Neural-network predictions for known or invented materials (not calculations)

[ML-r2SCAN+rVV10 with HSE06 band edges] Mg16Sc3Nb8Sb3O48 in P1, No. 1, Sr at the Sc position, in the growth limit that most favours this defect (remark: further charges may be stable): formation energy with the Fermi level at midgap = 1.67 eV
[an ML model of the study of a defect (r2SCAN, against HSE06's band edges)] BiMnVO5 in P21/c, interstitial Cu (remark: further charges may be stable): defect formation energy (DFE) with EF at the center of the band gap, under defect-favoring growth conditions = 1.15 eV
[ML-r2SCAN+rVV10 with HSE06 band edges] AsSe in Pbcn, Se vacancy, in the growth that favours it most (remark: further charges may be stable): formation energy with the Fermi level at midgap = 1.02 eV
[ML-r2SCAN with HSE06 band edges] BaZrO3 in I4/mcm, No. 140, vacancy on the Zr sublattice, in the growth limit that most favours this defect (remark: further charges may be stable): formation energy with the Fermi level at midgap = 2.28 eV